Machine-learning estimates for known or invented materials

compound & theory & remark & conduction-band edge of the second layer above that of the first layer [eV] \\
\hline
interface of In0.25Ga0.75As0.75Sb0.25 with GaAs0.0625P0.875Sb0.0625, pseudomorphic on GaP(001) & ML-HSE06+SOC & this method failed a lab check & 0.41 \\
interface of GaAs1−xSbx (x = 0.5625) with In0.25Ga0.75As0.75P0.25, pseudomorphic on GaAs(001) & ML-HSE06+SOC & this method failed a lab check & -0.29 \\
interface of In0.625Al0.375As0.25P0.75 with GaP1−xSbx (x = 0.5), pseudomorphic on GaAs0.8125P0.1875(001) & ML-HSE06+SOC & this method failed a lab check & 0.07 \\
interface of In0.625Ga0.375As0.125P0.875 with Si1−xGex (x = 0.5), pseudomorphic on GaAs(110) & ML-HSE06+SOC & this method failed a lab check & -0.14 \\
interface of AlAs1−xSbx (x = 0.5) with Zn0.125Mg0.875S0.375Te0.625, pseudomorphic on InP(110) & ML-HSE06+SOC & this method failed a lab check & 0.08 \\
interface of In0.3125Al0.125Ga0.5625N with GaN, pseudomorphic on GaN(10−10) & ML-HSE06+SOC & this method failed a lab check & 0.61 \\
interface of Hg0.4375Zn0.5625S0.5Se0.5 with ZnxCd1−xS (x = 0.3125), pseudomorphic on Ge(110) & ML-HSE06+SOC & this method failed a lab check & 0.42 \\
interface of InxGa1−xAs (x = 0.4375) with InxAl1−xSb (x = 0.3125), pseudomorphic on InP(001) & ML-HSE06+SOC & this method failed a lab check & 0.82 \\
interface of GaAs with In0.1875Al0.4375Ga0.375As0.8125P0.1875, pseudomorphic on In0.25Al0.75P(001) & ML-HSE06+SOC & this method failed a lab check & 0.13 \\
In0.875Al0.125As/GaAs0.75Sb0.25 on GaAs(001) & ML-HSE06+SOC & this method failed a lab check & 0.44 \\
interface of AlxGa1−xSb (x = 0.6875) with AlAs, pseudomorphic on GaAs(001) & ML-HSE06+SOC & this method failed a lab check & 0.09 \\
interface of AlxGa1−xAs (x = 0.5) with InAs1−xPx (x = 0.625), pseudomorphic on GaAs(110) & ML-HSE06+SOC & this method failed a lab check & -0.65 \\
interface of InxGa1−xAs (x = 0.875) with In0.5625Al0.4375As0.5P0.5, pseudomorphic on InP(001) & ML-HSE06+SOC & this method failed a lab check & 0.81 \\
interface of In0.875Ga0.125As0.3125P0.6875 with HgxCd1−xS (x = 0.5625), pseudomorphic on InP(001) & ML-HSE06+SOC & this method failed a lab check & -0.59 \\
interface of In0.25Ga0.75As0.75Sb0.25 with InxGa1−xP (x = 0.875), pseudomorphic on InP(001) & ML-HSE06+SOC & this method failed a lab check & 0.16 \\
interface of InxGa1−xAs (x = 0.4375) with AlxGa1−xAs (x = 0.875), pseudomorphic on InP(001) & ML-HSE06+SOC & this method failed a lab check & 0.63 \\
interface of InxGa1−xSb (x = 0.75) with HgxZn1−xTe (x = 0.0625), pseudomorphic on GaSb(001) & ML-HSE06+SOC & this method failed a lab check & 0.73 \\
AlAs/Al0.3125Ga0.6875As0.6875P0.3125 on InP(110) & ML-HSE06+SOC & this method failed a lab check & -0.31 \\
interface of GaAs1−xSbx (x = 0.6875) with MgS1−xTex (x = 0.25), pseudomorphic on GaAs(001) & ML-HSE06+SOC & this method failed a lab check & 0.26 \\
In0.375Al0.625As0.6875Sb0.3125/Al0.9375Ga0.0625As0.25Sb0.75 on InP(001) & ML-HSE06+SOC & this method failed a lab check & 0.12 \\
In0.375Ga0.625As/In0.25Ga0.75P on InP(110) & ML-HSE06+SOC & this method failed a lab check & 0.33 \\
interface of ZnSe with AlSb, pseudomorphic on GaAs(110) & ML-HSE06+SOC & this method failed a lab check & -0.14 \\
Si0.46875Ge0.5Sn0.03125/Si0.5Ge0.5 on Si0.6875Ge0.3125(001) & ML-HSE06+SOC & this method failed a lab check & 0.01 \\
interface of Cd0.1875Mg0.8125S0.6875Te0.3125 with CdSe1−xTex (x = 0.3125), pseudomorphic on InP(110) & ML-HSE06+SOC & this method failed a lab check & -0.82 \\
interface of MgS1−xSex (x = 0.5625) with GaAs1−xSbx (x = 0.4375), pseudomorphic on GaAs(110) & ML-HSE06+SOC & this method failed a lab check & -0.30 \\
interface of ZnxCd1−xTe (x = 0.9375) with AlAs1−xSbx (x = 0.8125), pseudomorphic on Hg0.625Zn0.375Se(110) & ML-HSE06+SOC & this method failed a lab check & -0.31 \\
In0.3125Ga0.6875As0.125Sb0.875/GaSb on InAs(001) & ML-HSE06+SOC & this method failed a lab check & 0.26 \\
InP/In0.125Ga0.875As0.875Sb0.125 on In0.3125Ga0.6875As0.5P0.5(001) & ML-HSE06+SOC & this method failed a lab check & -0.03 \\
interface of InxAl1−xAs (x = 0.9375) with GaSb, pseudomorphic on InP(001) & ML-HSE06+SOC & this method failed a lab check & 0.96 \\
Si0.71875Ge0.28125/Si0.21875Ge0.6875Ga0.09375 on Si0.75Ge0.25(001) & ML-HSE06+SOC & this method failed a lab check & 0.23 \\
Al0.4375Ga0.5625Sb/GaSb on In0.625Al0.375As(001) & ML-HSE06+SOC & this method failed a lab check & -0.07 \\
interface of AlP with In0.4375Al0.375Ga0.1875As, pseudomorphic on InP(001) & ML-HSE06+SOC & this method failed a lab check & 0.14 \\